# Estimates from a network trained on simulations (not first-principles results)

Formula & Space group & System & Functional & Surface energy [J/m2] \\
\hline
Cs3SbTeSeS2 & Pnma & (0 0 1) facet & ML-r²SCAN & 0.15 \\